SrAgNaSiTe4 [I-4, no. 82], (100)-oriented surface
functional: ML-r²SCAN
ionization energy: 5.3 eV

Ca7Fe9O18 [P-1, no. 2], (001)-oriented surface
functional: ML-r²SCAN+U+rVV10
ionization energy: 4.1 eV

RbSrTaSe4 [P21/m, no. 11], (010)-oriented surface
functional: ML-r²SCAN+rVV10
ionization energy: 5.7 eV

CaSc2S4 [Cmcm, no. 63], (100)-oriented surface
functional: ML-r²SCAN
ionization energy: 6.0 eV

CdSiS3 [Pc, no. 7], (100)-oriented surface
functional: ML-r²SCAN
ionization energy: 6.6 eV

ZrVO3 [R-3], (10-14) surface
functional: ML-r²SCAN+U
ionization energy: 3.6 eV

Ta2Ir2InSb [P-4m2, no. 115], (102)-oriented surface
functional: ML-r²SCAN+rVV10
ionization energy: 4.4 eV

Ba3AlGaO5F2 [I4/mmm], (110) surface
functional: ML-r²SCAN
ionization energy: 4.8 eV

Zn2HfGeO6 [P42/mcm, no. 132], (100)-oriented surface
functional: ML-r²SCAN
ionization energy: 7.0 eV

Ag3KI4 [Pmn21], (230) surface
functional: ML-r²SCAN+rVV10
ionization energy: 5.8 eV

iron oxyfluoride [P42/m, no. 84], (100)-oriented surface
functional: ML-r²SCAN+U
ionization energy: 7.8 eV

RaSe3O10 [P21/c, no. 14], (011)-oriented surface
functional: ML-r²SCAN
ionization energy: 8.1 eV

Pb2PoO2(PO4)2 [P-1], (010) surface
functional: ML-r²SCAN
ionization energy: 6.8 eV

GeSiAsP [P3m1, no. 156], (10-11)-oriented surface
functional: ML-r²SCAN+rVV10
ionization energy: 5.3 eV

MgFeInO4 [P4122, no. 91], (110)-oriented surface
functional: ML-r²SCAN
ionization energy: 5.1 eV

CdRuO3 [Pna21, no. 33], (010)-oriented surface
functional: ML-r²SCAN+rVV10
ionization energy: 5.2 eV

BiLuSe3 [Pnma, no. 62], (001)-oriented surface
functional: ML-r²SCAN
ionization energy: 5.9 eV

Ge4Cl6O5 [Amm2, no. 38], (001)-oriented surface
functional: ML-r²SCAN
ionization energy: 8.1 eV

Nd2ScAlO6 [Pmm2], (010) surface
functional: ML-r²SCAN
remark: 4f levels left out
ionization energy: 5.9 eV

Mg4As2O9 [P-3c1, no. 165], (10-14)-oriented surface
functional: ML-r²SCAN
ionization energy: 6.5 eV

Ba3(BiO3)As [P63/mmc], (10-12) surface
functional: ML-r²SCAN
ionization energy: 2.3 eV

silver plumbite [P-1, no. 2], (010)-oriented surface
functional: ML-r²SCAN
ionization energy: 5.0 eV

Na3YBi2Te6 [C2/m, no. 12], (20-1)-oriented surface
functional: ML-r²SCAN+rVV10
ionization energy: 4.8 eV

MgSc2Se5 [C2/c], (10-2) surface
functional: ML-r²SCAN+rVV10
ionization energy: 5.7 eV